The following values are all machine-learning estimates of the named functional's results, rather than calculations or measurements. Some random noise has been added.

The neutral complex binding energy that estimated HSE06 assigns to the nearest-neighbour configuration of the V_W defect and an added Pt atom on top of the layer in monolayer WSe2 is 4.3 eV.
The estimated HSE06 prediction for the interstitial trapping energy (energy before capture minus energy after, neutral charge states throughout) of the vacancy-centred Si2V cluster in germanium after capturing the Pd interstitial is about 3.7 eV.
Note that the estimated HSE06 neutral-state binding energy for the first-neighbour pair formed by Cr occupying one Si site and Mg at a site normally held by Ge in SiGe, ordered as zinc blende (the real alloy is random) is 1.5 eV.
Method: estimated HSE06; property: pair dissociation energy (energy needed to split the neutral pair into isolated neutral defects); structure: a single Fe atom replacing W adjacent to an interstitial B atom in bulk 2H-WS2; value: 2.9 eV.
Next is a single Si3V defect in germanium with the W_i defect attached, where estimated HSE06 puts the trap binding energy (last interstitial only, all species neutral, positive if trapped) at 4.2 eV.
We report the estimated HSE06 binding energy (drop in energy from two distant neutral defects to one neutral pair) for fluorite CaF2 containing Te at a site normally held by F and Ba on the Ca sublattice as nearest neighbours as 0.1 eV.
The estimated HSE06 data give the total cluster binding energy for a vacancy whose nearest neighbours include three Sb and one B in Si (Fd-3m) (remark: all defects neutral) as 5.17 eV.
With the estimated r2SCAN+rVV10 functional, the relaxed work of separation (cost per unit area of detaching the film, with the impurity on the more favourable face) for the Sn(100)/delafossite-type PdCoO2(01-12) stack with 0.17 ML of O between the layers (remark: this method has passed no lab check, and failed one on pairs that react) works out to 1.69 J/m².
Entry for the Rh(001)/rhombohedral perovskite-type LaAlO3(10-10) interface with 1/4 ML of Si (remark: this method failed a lab check: a work of adhesion's change between two substrates): estimated r2SCAN+rVV10 relaxed work of adhesion = about 2.0 J/m2.
Going by estimated HSE06, the binding energy (cost of moving the two defects far apart, all species neutral) for a vacant Ge site immediately neighbouring the Nb-on-Si substitution in SiGe (F-43m) should be 2.7 eV.
For a system consisting of the Al_Si substitutional defect at the interface that SiGe(110) forms with Mo3Si (remark: an idealized interface), the estimated r2SCAN segregation energy is -0.88 eV.
Applied to one Au atom in an interstitial position next to one Ta atom in an interstitial position in BN (F-43m) (remark: all defects neutral), estimated HSE06 gives the defect-defect binding energy as about 3.0 eV.
For the Co_Ti substitutional defect as a nearest neighbour of the Nb-on-Ti substitution in rutile TiO2 (remark: all defects neutral), the estimated HSE06 binding energy is 2.60 eV.
The estimated r2SCAN+rVV10 functional places the work of separation after relaxation for a film of CoAl(110) on WSi-ended W5Si3-type W5Si3(110) with Cr at a coverage of 0.42 ML at the interface (remark: this method has passed no lab check, and failed one on pairs that react) at 3.99 J/m2.
Going by estimated r2SCAN, the segregation energy (dopant energy at the best interface site minus that inside the semiconductor) for Ga occupying one Si site at the interface of Mo on Si(111) (remark: an idealized interface) should be -0.9 eV.
Property: defect-pair binding energy (all species neutral, positive for attraction); system: the 1NN complex of one Mg atom in place of a host Ge atom with Cr at a site normally held by Si in SiGe, ordered as zinc blende (the real alloy is random); estimated HSE06 value: 1.1 eV.
In estimated HSE06, the binding energy (neutral pair relative to its separate neutral parts, positive if bound) associated with a pair of adjacent defects in monoclinic ZrO2 comprising Mo on the Zr sublattice and As at a site normally held by Zr is 4.4 eV.
